These calculated values have been blurred a little, so none is exact.

With the approximate r2SCAN+rVV10 with HSE06 band edges functional, the barrier height for holes going from AlAs to K$_{3}$OI for the AlAs (110)/K$_{3}$OI (100) heterojunction works out to -0.73 eV.
The approximate r2SCAN data give the average segregation energy per defect for a Σ19(116) grain boundary in Cu with C in hole 1 and C in hole 3 and C for its roomy atom, in a 2-fold cell as -1.09 eV.
For a pair made of substitutional Sn and substitutional N (SnGe–NGe) in diamond-cubic germanium (Fd-3m), we find the approximate HSE06 (0/−1) acceptor level above the valence band to be 0.55 eV.
Property: barrier height for electrons going from InP to Hg$_{0.3125}$Zn$_{0.5}$Mg$_{0.1875}$S$_{0.5625}$Te$_{0.4375}$; system: the interface of InP with Hg$_{0.3125}$Zn$_{0.5}$Mg$_{0.1875}$S$_{0.5625}$Te$_{0.4375}$ on InP(110) (remark: this method failed a lab check: barrier for electrons); approximate HSE06 with spin–orbit coupling value: about -0.13 eV.
This section concerns a vertical CaI$_{2}$/CH heterostructure of monolayers, whose barrier height for electrons going from CH to CaI$_{2}$ in approximate r2SCAN+rVV10 with HSE06 band edges is about -1.2 eV.
[approximate r2SCAN] The change in the band offsets of In$_{0.25}$Ga$_{0.75}$N relative to GaN for Fe substituting for Ga or In at the In$_{0.25}$Ga$_{0.75}$N/GaN(0001) interface (2.85×10¹⁴ atoms/cm²) (remark: a nearly equal site gives another shift) is -0.02 eV.
The barrier height for electrons going from KBr to Y$_{2}$GeO$_{5}$ obtained with approximate r2SCAN+rVV10 with HSE06 band edges for the Y$_{2}$GeO$_{5}$ (10-1)/KBr (100) heterojunction is about -0.14 eV.
Applied to Ca diffusing interstitially in rhombohedral yttrium oxide fluoride (R-3m, rhombohedral, +2 charge state) (remark: In r2SCAN the search met a form with two or more host atoms on other elements' sites, 2.2 eV under the path's top), approximate r2SCAN gives the migration energy (E$_{m}$) for three-dimensional transport as 3.47 eV.
The approximate HSE06 value of the metastable (0/−1) acceptor level below the conduction band for a pair made of interstitial H and substitutional Mg on the B site ($\mathrm{H_{i}}$–$\mathrm{Mg_{B}}$) in c-boron nitride is 0.50 eV.
Approximate r2SCAN barrier height for electrons going from Si$_{0.25}$Ge$_{0.75}$ to Ge for the interface of Ge on Si0.25Ge0.75(001) (remark: the alloy is an ordered stand-in): about 0.12 eV.
Approximate r2SCAN with HSE06 band edges predicts the E$_{c}$ − E$_{F}$ at the interface for the AlGaN$_{2}$ (0001)–NbPtSi interface (remark: this method failed its lab check) to be about 1.5 eV.
Approximate HSE06 dopant energy at the interface relative to that in bulk Si$_{0.5}$Ge$_{0.5}$ for the Si$_{0.5}$Ge$_{0.5}$/Si(001) heterojunction with Cu incorporated interstitially at the interface (1.69×10¹⁴ atoms/cm²) (remark: another sort of site lies lower; the alloy is an ordered stand-in): -0.12 eV.
We consider P3̄m1 dititanium oxide (0001) on R3̄m RbLaS₂ (0001) (remark: this method failed a lab check: a barrier's change between two metals on one substrate), for which the approximate r2SCAN+rVV10 with HSE06 band edges E$_{c}$ − E$_{F}$ at the interface is about 3.75 eV.
The barrier height for electrons going from CdS to MgS$_{0.3125}$Se$_{0.6875}$ that approximate HSE06 with spin–orbit coupling assigns to the interface of CdS with MgSSe (68.75% Se) on InP(001) is about 1.53 eV.
For a pair made of a vacancy on the Sc sublattice and substitutional N on the O site (VSc–NO) in cubic scandium(III) oxide, the complex binding energy (neutral pair from neutral constituents, isolated defects minus complex) at the approximate HSE06 level of theory is about 4.4 eV.
